Ni3HfO5 (space group P2_1/m) by ML-r2SCAN+U => formation enthalpy -2.03 eV/atom
cubic SrTiO3 (110) deposited on antifluorite K2S (110) by ML-r2SCAN+rVV10 with HSE06 band edges => valence band lineup (film measured from the substrate) -1.14 eV